Read every value below as a machine-learned estimate of what the stated method would give, not as a calculation or measurement. Some random noise has been added.

This section concerns one Li atom in an interstitial position in the interfacial region of TiAl3 (D022)/Ge(111) (remark: an idealized interface), whose bulk-to-interface transfer energy (dopant energy at the best interface site minus that in the semiconductor) in ML-predicted r2SCAN is -0.8 eV.
The ML-predicted r2SCAN functional places the interfacial segregation energy (energy at the preferred interface site, taking the semiconductor interior as zero) for the Na interstitial at an interface site in the LaSe/Si(111) stack (remark: an idealized interface) at -3.0 eV.
We consider Sr on Ge(001) with an interstitial C atom at the interface (remark: an idealized interface), for which the ML-predicted r2SCAN solute segregation energy (energy with the dopant at its preferred interface site less that with it in the semiconductor) is -3.11 eV.
At the ML-predicted r2SCAN level, the segregation energy (energy change on moving the dopant from inside the semiconductor to its most stable interface site) for an extra C atom between lattice sites sitting between the LaGe (relaxed from COD 7222537) film and the Si(110) surface (remark: an idealized interface) is about -2.5 eV.
ML-predicted r2SCAN predicts the interfacial segregation energy for an extra Hf atom between lattice sites where CaGe meets Si(110) (remark: an idealized interface) to be -1.8 eV.
The ML-predicted r2SCAN data give the bulk-to-interface transfer energy (dopant energy at the best interface site minus that in the semiconductor) for RuO2 on SiGe(110) with P substituting for Si at the interface (remark: an idealized interface) as -1.4 eV.
